InGaAs (In fraction 0.875)/In$_{0.25}$Al$_{0.75}$As$_{0.5}$Sb$_{0.5}$, (001) orientation, at the in-plane lattice constant of InAs$_{0.6875}$Sb$_{0.3125}$ was studied in ML-HSE06+SOC, where its predicted first layer's gap equals 0.15 eV. trigonal calcium iridium arsenide CaIr$_2$As$_2$ (space group No. 154) was studied in ML-DFT-r2SCAN, where its hole density of states mass equals 2.2 m_e. Within ML-DFT-r2SCAN, monoclinic silver gold sulfide Ag$_6$AuS$_4$ (space group No. 8) is found to have a highest plasma frequency of 2.7 eV. hexagonal ytterbium palladium antimonide YbPdSb (space group No. 186) was studied in ML-DFT-r2SCAN, where its interband ε2 (1.5 eV) equals 7. Within ML-DFT-r2SCAN, cubic calcium selenide CaSe$_2$ (space group No. 205) is found to have a widest phonon gap of 49 cm-1. Within ML-r²SCAN+SOC, orthorhombic BaK$_2$Br$_2$Cl$_2$ (space group No. 40) is found to have a valence spin splitting coefficient α of 0.083 eV Å. orthorhombic samarium zinc germanide Sm$_4$Zn$_5$Ge$_6$ (space group No. 36) was studied in ML-DFT-r2SCAN, where its resistivity times mean free path along worst axis equals 239 ×10⁻¹⁶ Ω m². CoNNa3O9P3 (space group P213) was studied in ML-r²SCAN+U, where its gap slope with pressure equals 23 meV/GPa.